Estimated by a model fitted to DFT

Q: What does ML-estimated r2SCAN+rVV10 give for NiB (111) on Ni3N (11-21)?
A: The work of separation is 3.65 J m⁻².

Task: estimate the ML-estimated r2SCAN+rVV10 result for TaB2 (0001) on Cr3C2 (001).
Answer: work of separation 5.52 J m⁻²

Q: What does ML-estimated r2SCAN+rVV10 give for P-3m1 Ta2C(0001) on I-42m Cu2ZnSiTe4(103) (remark: this method failed a lab check: work of separation)?
A: The work of separation is 2.62 J m⁻².

Q: What does ML-estimated r2SCAN+rVV10 give for Fm-3m Rh(111) on Fm-3m CsF(110) (remark: this method failed a lab check: work of separation)?
A: The work of separation is 0.58 J m⁻².

Q: What does ML-estimated r2SCAN+rVV10 give for TaP (103) on Sb2Te (0001)?
A: The work of separation is 0.83 J m⁻².

Task: estimate the ML-estimated r2SCAN+rVV10 result for ScTe (10-10) on Bi2Se3 (0001) (remark: this method failed a lab check: work of separation).
Answer: work of separation 0.29 J m⁻²

Q: What does ML-estimated r2SCAN+rVV10 give for Ti2GaN (0001) on Ni3P (110)?
A: The work of separation is 4.67 J m⁻².

Q: What does ML-estimated r2SCAN+rVV10 give for Fm-3m La(111) on Cmcm TaB(001)?
A: The work of separation is 3.28 J m⁻².

Task: estimate the ML-estimated r2SCAN+rVV10 result for TaAs (103) on LuPd (100).
Answer: work of separation 3.05 J m⁻²

Q: What does ML-estimated r2SCAN+rVV10 give for SrTiO3 (110) on Li3N (10-10)?
A: The work of separation is 0.91 J m⁻².

Task: estimate the ML-estimated r2SCAN+rVV10 result for Ni3Ge (111) on ScAl3 (111).
Answer: work of separation 3.35 J m⁻²

Task: estimate the ML-estimated r2SCAN+rVV10 result for YB4 (110) on SrSi6N8 (010) (remark: this method failed a lab check: work of separation).
Answer: work of separation 2.8 J m⁻²